YSi2N3 in P-31m, point defect V_N by ML-DD-RSH-CAM (remark: further charges may be stable) => E(+1/0) - E_VBM 2.47 eV